Approximate values: calculated results with some random noise added.

The approximate HSE06+SOC result for the hole barrier from the first layer into the second of the junction between AlAs0.375P0.625 and In0.1875Al0.8125As0.5625P0.4375 grown on AlP0.8125Sb0.1875(110) is about -0.26 eV.
If approximate HSE is used for the (S_{O}–Sn_{Hf}) defect complex in monoclinic HfO2 (remark: S_O–Sn_Hf(+8) has rearranged away from the named sites; the host may rearrange around S_O–Sn_Hf(+8); S_O–Sn_Hf(+8) may not be converged; S_O(+8) may not be converged; a level of S_O–Sn_Hf may be missing), the resulting binding energy (positive if they attract) (Fermi level at the host's own trapped hole's level) is 0.26 eV.
Approximate r²SCAN with HSE06 band edges predicts the electron barrier for the HfC–GaSb (110) interface (remark: this method failed a lab check: a barrier's change between two contacts on one III–V crystal; this method failed a lab check: a barrier's change between two nitrides or other such compounds on Si or Ge) to be about 0.6 eV.
The approximate HSE value of the transition level above valence band (+1/0) for the (F_{i}–H_{i}) defect complex in α-quartz SiO2 (P3221, No. 154) is about 0.48 eV.
Based on approximate r²SCAN, the lowest energy found relative to the nearest pair (charge -2, 4.5 Å apart) for the (Cd_{Ga}–Cd_{Ga}) defect complex in wurtzite GaN (P63mc, No. 186) is estimated at -0.15 eV.
Approximate HSE metastable transition level above valence band (-1/-2) for the (C_{N}–V_{Al}) defect complex in 2H-AlN (remark: C_N–v_Al can rearrange into a lower defect): 2.50 eV.
Applied to the B-doped a-Ni0.50Si0.50/Si contact (sample 3, dopant on Si site 1 in plane 2, with 4 Si neighbors), approximate HSE06+SOC gives the segregation energy from the bulk as about -0.3 eV.
For the junction between InP0.8125Sb0.1875 and In0.25Ga0.75P0.125Sb0.875 grown on GaSb(001), we find the approximate HSE06+SOC hole barrier from the first layer into the second to be -0.53 eV.
Entry for Te in place of Ge at the interface of GaAs on Ge(110) (1.46×10¹⁴ per cm²): approximate r²SCAN energy relative to the main interface site (in place of Ge, in the interior of Ge) = 0.18 eV.
The entry for the cubic BN (100)/tetragonal Ba2CaWO6 (001) interface records the approximate r²SCAN+rVV10 with HSE06 band edges valence offset (film less substrate) as about 1.77 eV.
Within approximate r²SCAN, the migration barrier (in all three dimensions) for Ru migration by the interstitial mechanism in Si (Fd-3m, diamond-cubic, charge 0, unpaired electrons: 2) (remark: By the program's test, r2SCAN's top is a crossing of two electronic states, and not a smooth saddle) comes to 1.59 eV.
With exchange and correlation described by approximate r²SCAN+rVV10 with HSE06 band edges, the conduction offset (film less substrate) for the cubic BN (110)/rhombohedral MgPdF6 (01-12) interface is 4.8 eV.
Approximate r²SCAN puts the conduction band offset (In0.5Al0.5P less In0.5Ga0.5P) for the junction between the In0.5Al0.5P layer and the underlying (001)-oriented In0.5Ga0.5P at about 0.3 eV.
Based on approximate r²SCAN+rVV10 with HSE06 band edges, the valence offset (film less substrate) for P21/m ZrSe3(001) on P-3m1 MgBr2(0001) is estimated at about 1.9 eV.
Method: approximate r²SCAN+rVV10 with HSE06 band edges; property: valence offset (film less substrate); structure: I-42d CdGeAs2(101) on I-42m Cu2HgSiTe4(001); value: about 0.5 eV.
For the migration barrier (in all three dimensions) of interstitial Ca (Ca_{i}) diffusion in cubic ZnSe (F-43m, No. 216, zinc-blende, q = +2), approximate r²SCAN yields about 0.90 eV.
The predicted binding energy (positive if they attract) (Fermi level at the conduction band's bottom) for B on Si's site next to C on Si's site in 4H-SiC (P63mc), using approximate HSE, is -0.37 eV.
